Values estimated by a neural network for real and hypothetical materials (not first-principles results).

With ML-r²SCAN, we obtain for the (20-21) surface plane of sodium ruthenium oxide (NaRuO2) (P-62m) a work function of 3.46 eV. Calculations on the ML WSe2/amorphous Y0.9Hf0.1O1.55 interface with ML-r2SCAN with hybrid band edges (remark: a learned potential made the glass; this method failed a lab check) yield a conduction band offset (insulator minus the semiconductor) of 2.67 eV. Calculations on Ce(111) on ZnO(11−20) (wurtzite type) with ML-r2SCAN+rVV10 (remark: this method failed a lab check) yield a work of separation of 2.45 J/m^2. Calculations on the ScAg4/GaN(000-1) interface with ML-r2SCAN with HSE06 band edges (remark: this method failed a lab check) yield a barrier height ΦBn of 0.70 eV. Calculations on Cu2Al3Mg4LiTe10 (P3) (temperature: 300) with ML-r²SCAN yield a direction-averaged phonon thermal conductivity of the isotopically pure crystal at 300 K from the Boltzmann transport equation with r2SCAN of 4.3 W/(m·K). With ML-r²SCAN, we obtain for vanadium manganese boride (VMn2B4) (Immm) a predicted Eg of 0.00 eV. With ML-r2SCAN+rVV10 with HSE06 band edges, we obtain for Al(111) on CaCO3(10−14) (calcite structure) a barrier height ΦBn of 2.77 eV. With ML-r2SCAN+U, we obtain for LuBiSc2W2O12 (P2/m) a formation energy from the elements of -2.87 eV atom⁻¹. With ML-r2SCAN+rVV10, we obtain for glassy B16C7N32Si45 (2.261 g/cm3) (remark: a learned potential made the glass) an E of 145 GPa. Calculations on the interface of AlSb0.9375As0.0625 with Al0.75Ga0.25As0.1875Sb0.8125, (001) orientation, at the in-plane lattice constant of In0.25Ga0.75As with ML-HSE06 + SOC (remark: this method failed a lab check) yield a valence band step from the second layer to the first layer of -0.01 eV. Calculations on the (0001) surface of Ti3AlSb4N2 (P63/mmc) with ML-r²SCAN yield a surface energy of 0.06 J/m^2. Calculations on copper tin germanide (Cu5SnGe) (Fm-3) with ML-r²SCAN yield a formation energy from the elements of 0.06 eV atom⁻¹. Calculations on the (331) surface plane of TiNbRe2 intermetallic (Fm-3m) with ML-GGA-PBEsol yield a work function of 4.34 eV. Calculations on the neutral v(Se) defect in actinium titanium manganese selenide (Ac3Ti5MnSe14) (Pm) (selenium-rich environment) with ML-r²SCAN yield a defect formation energy of 2.37 eV. Calculations on SrZnSb2 (Pnma) with ML-r²SCAN yield a formation energy from the elements of -0.68 eV atom⁻¹. With ML-r²SCAN, we obtain for the (110) surface plane of ScIr3 intermetallic (Pm-3m) a surface energy of 2.48 J/m^2. Calculations on the interface of AlP with Al0.5Ga0.5As0.5P0.5, (001) orientation, at the in-plane lattice constant of GaAs with ML-HSE06 + SOC (remark: this method failed a lab check) yield a valence band step from the second layer to the first layer of -0.47 eV. Calculations on Cmce Ga(111) on Fm-3m Cu(100) with ML-r2SCAN+rVV10 (remark: this method failed a lab check) yield a work of separation of 2.60 J/m^2. Calculations on glassy Te56Hf36Se8 with ML-r2SCAN+rVV10 (remark: a learned potential made the glass) yield a mass per unit volume of 7.99 g cm⁻³. Calculations on the (110) surface plane of Sc2Co2In intermetallic (P4/mbm) with ML-r²SCAN yield a surface energy of 1.57 J/m^2. Calculations on the N(S) defect in arsenopyrite-type FeSbS with ML-r2SCAN with HSE06 band edges (remark: further charges may be stable) yield a transition level ε(0/-) measured from the VBM of 0.90 eV. Calculations on MnPtCd intermetallic (P-6) with ML-r²SCAN yield a bulk modulus of 126 GPa. Calculations on calcium vanadium ruthenium oxide (Ca4V3Ru3O16) (Pm) with ML-r2SCAN+U+rVV10 yield a bulk modulus of 199 GPa. Calculations on the (20-21) surface plane of Hf2ON2 (P-3c1) with ML-r²SCAN yield an E_vac − E_VBM of 5.41 eV. With ML-r²SCAN, we obtain for Tb8TeSe7O24F8 (Pnma) a hole effective mass mp* of 8.3 mₑ. With an ML model of a dielectric-dependent hybrid + SOC, we obtain for the interface of β-Al1.25In0.25Ga0.5O3 with β-Ga0.5Al1.5O3, (010) orientation, at the in-plane lattice constant of β-AlIn0.5Ga0.5O3 (remark: this method failed a lab check) a valence band step from the second layer to the first layer of 0.00 eV. With ML-r²SCAN, we obtain for scandium magnesium phosphide (Sc5MgP6) (C2/m) a room-temperature resistivity of 21.9 μΩ-cm. With ML-r²SCAN, we obtain for Sr2Si (distrontium silicide) (Pnma) (temperature: 300 K) an isotopically pure lattice thermal conductivity of 1.56 W/(m·K). With ML-HSE, we obtain for strontium lutetium oxide (Sr3Lu4O9) (R-3) a predicted Eg of 4.89 eV. With ML-r²SCAN, we obtain for a crystalline Ni3Ti/amorphous ZrO2 gate stack (remark: a learned potential made the glass) a rigid work of separation of 3.54 J/m^2. Calculations on Ge3Se2S (P-3m1) with ML-HSE yield a predicted Eg of 0.12 eV. With ML-r2SCAN with HSE06 band edges, we obtain for La on Ba's site in Ba3(AsO4)2 (R-3m) (remark: further charges may be stable) a transition level ε(0/-) measured from the VBM of 4.62 eV.